Machine-learning estimates for materials that may not exist:

* La3CrS6 (#58): ML-r²SCAN+rVV10 largest phonon DOS gap 7 cm⁻¹
* CaGe7P12 (#148): ML-r²SCAN largest phonon DOS gap 34 cm⁻¹
* CdIn18SnAs4P16 (#24): ML-r²SCAN largest phonon DOS gap 58 cm⁻¹
* β-NaFeO2-type LiGaS2: ML-r²SCAN largest phonon DOS gap 39 cm⁻¹
* MgBeTe2 (#122): ML-r²SCAN largest phonon DOS gap 155 cm⁻¹
* Ge24PN31 (#160): ML-r²SCAN largest phonon DOS gap 63 cm⁻¹
* BaAlTcO6 (#149): ML-r²SCAN largest phonon DOS gap 47 cm⁻¹
* Li3BiMo2O6(AsO4)2 (P-1): ML-r²SCAN largest phonon DOS gap 93 cm⁻¹
* ZnCuTi2O6 (C2/c): ML-r²SCAN largest phonon DOS gap 12 cm⁻¹
* EuAl3(GaO3)4 (#5): ML-r²SCAN largest phonon DOS gap 9 cm⁻¹
* Dy2O2S (P63/mmc): ML-r²SCAN+rVV10 largest phonon DOS gap 28 cm⁻¹
* ZnN2 (P21/c): ML-r²SCAN largest phonon DOS gap 786 cm⁻¹
* Sr2Co(SeO3)2Br2 (#58): ML-r²SCAN+U largest phonon DOS gap 132 cm⁻¹
* CuCa4Te8 (#166): ML-r²SCAN+rVV10 largest phonon DOS gap 15 cm⁻¹
* GeBi64 (#215): ML-r²SCAN largest phonon DOS gap 5 cm⁻¹
* GeSeTe (Pmm2): ML-r²SCAN+rVV10 largest phonon DOS gap 26 cm⁻¹